Task: estimate the ML model of a dielectric-dependent hybrid with spin–orbit coupling result for a Sr₀.₅Ca₀.₅SnO₃/NaSbO₃ heterostructure, pseudomorphic on Ba₀.₅Ca₀.₅Hf₀.₇₅Ge₀.₂₅O₃(001) (remark: this method failed a lab check).
Answer: valence-band offset (first layer minus the second layer) -0.11 eV

Q: What does an ML model of a dielectric-dependent hybrid with spin–orbit coupling give for a β-Al₀.₂₅In₀.₂₅Ga₁.₅O₃/β-Al₀.₇₅Ga₁.₂₅O₃ heterostructure, pseudomorphic on β-Al₀.₂₅Ga₁.₇₅O₃(2̄01) (remark: this method failed a lab check)?
A: The valence-band offset (first layer minus the second layer) is 0.25 eV.